Machine-learning estimates, not calculations

At the estimated r2SCAN level, diffusion of the Ta_Zn-V_Zn complex in zinc-blende ZnSe (F-43m) (-2 charge state) shows a migration barrier of 1.71 eV.
At the estimated HSE06 level, a defect pair of a substitutional Si impurity and a substitutional In impurity in diamond-cubic germanium (Fd-3m) shows a pair binding energy (isolated defects minus complex) for n-type limit, EF = Ec of 0 eV.
According to estimated HSE06, a defect pair of a Fe-on-In substitution and an Al-on-Zn substitution in InGaZnO4 (indium gallium zinc oxide) (P2/m) (ordered alloy) (remark: shallow levels aren't counted) has a (2+/+) defect level above the top of the valence band of 0.04 eV.
At the estimated HSE06 level, a defect pair of a Hf-on-Al substitution and a Cl-on-N substitution in wurtzite aluminium nitride (P6_3mc) (remark: shallow levels aren't counted) shows an acceptor ionization energy (0/-) of 5.37 eV.
According to estimated HSE06, a defect pair of a vanadium interstitial defect and a F-on-N substitution in wurtzite gallium mononitride (remark: shallow levels aren't counted) has a (3+/2+) defect level above the top of the valence band of 1.66 eV.
According to estimated HSE06, a defect pair of a Li interstitial defect and an Al-on-Zn substitution in wurtzite zinc monoxide (P6_3mc) has a pair binding energy (isolated defects minus complex) for p-type limit, EF = Ev of -0.59 eV.
According to ML-predicted HSE06, a defect pair of a Zn-on-Ge substitution and a Ca-on-Ge substitution in rutile germanium(IV) oxide (P4_2/mnm) has a pair binding energy (isolated defects minus complex) for Ca_Ge′ + Zn_Ge′ → (Ca_Ge–Zn_Ge)′′ of 0.64 eV.
At the estimated HSE06 level, Pd hopping between interstitial positions in rhombohedral lithium metatantalate (R3c) (neutral) shows a migration barrier of 0.79 eV.
According to estimated HSE06, a defect pair of a Sn-on-Hf substitution and a Be-on-Hf substitution in HfO2 (hafnium(IV) oxide) (Pca2_1) (remark: shallow levels aren't counted) has a (0/2-) defect level above the top of the valence band of 1.45 eV.
According to ML-predicted HSE06, B on Hf's site next to Ta on Hf's site in HfZrO4 (Pc) (an ordered alloy) has a pair binding energy (isolated defects minus complex) for B_Hf′ + Ta_Hf′ → (B_Hf–Ta_Hf)′′ of 0.33 eV.
According to surrogate HSE06, a defect pair of a C interstitial defect and a Ti-on-Cu substitution in cuprite (red copper oxide) (remark: shallow levels aren't counted) has an acceptor ionization energy (0/-) of 1.36 eV.
At the surrogate HSE06 level, a defect pair of a Cu interstitial defect and the Si vacancy in α-quartz silicon(IV) oxide (remark: shallow levels aren't counted) shows a (+/0) defect level above the top of the valence band of 2.57 eV.
According to ML-predicted HSE06, Sr on Mo's site next to a vacancy of S in 2H-MoS2 (P63/mmc) (remark: shallow levels aren't counted) has a (-/2-) defect level below the bottom of the conduction band of 0.48 eV.
At the ML-estimated HSE06 level, a defect pair of a Ta-on-W substitution and an Al-on-W substitution in 2H-tungsten(IV) selenide (P6_3/mmc) shows a pair binding energy (isolated defects minus complex) for Al_W^× + Ta_W′ + h⁺ → (Al_W–Ta_W)^× of 0.3 eV.
At the ML-estimated HSE06 level, a defect pair of an Y-on-In substitution and a Ge-on-In substitution in cubic indium monophosphide (F-43m) shows a pair binding energy (isolated defects minus complex) for Ge_In^• + Y_In^× → (Ge_In–Y_In)^• of 0.05 eV.
According to ML-estimated HSE06, a defect pair of an Y-on-Ti substitution and a Ba-on-Ti substitution in anatase titanium(IV) oxide has a pair binding energy (isolated defects minus complex) for Ba_Ti^× + Y_Ti′ → (Ba_Ti–Y_Ti)′ of 0.18 eV.
At the ML-estimated HSE06 level, C on Ga's site next to Cd on Ga's site in zinc-blende GaP (F-43m) (remark: shallow levels aren't counted) shows an acceptor ionization energy (0/-) of 1.93 eV.
At the estimated HSE06 level, a defect pair of a N interstitial defect and an Y-on-Mg substitution in periclase (magnesium monoxide) shows a pair binding energy (isolated defects minus complex) for p-type limit, EF = Ev of -1.16 eV.
At the surrogate r2SCAN level, diffusion of the Ni_C-V_C complex in rock-salt tantalum(IV) carbide (Fm-3m) shows a migration barrier of 3.9 eV.
At the ML-HSE06 level, a defect pair of the O vacancy and a Ta-on-La substitution in hexagonal lanthanum sesquioxide (P-3m1) shows a pair binding energy (isolated defects minus complex) for Ta_La′ + V_O^× → (Ta_La–V_O)′ of 0.68 eV.
According to ML-estimated HSE06, Si hopping between interstitial positions in ordered zinc-blende InGaAs2 (P-4m2) (+4 charge state) has a migration barrier of 1.48 eV.
According to ML-estimated HSE06, a defect pair of a Zn-on-Si substitution and a Ge-on-Si substitution in 4H-carborundum (P6_3mc) (remark: shallow levels aren't counted) has a (+/0) defect level above the top of the valence band of 0.02 eV.
According to estimated HSE06, a defect pair of a Ti-on-Al substitution and a Si-on-O substitution in θ-aluminum(III) oxide (C2/m) (remark: shallow levels aren't counted) has a (3+/+) defect level below the bottom of the conduction band of 4.57 eV.
At the surrogate r2SCAN level, Ta migration by the interstitial mechanism in Y3Al5O12 (Ia-3d) (garnet, charge +2) shows a migration barrier of 1.15 eV.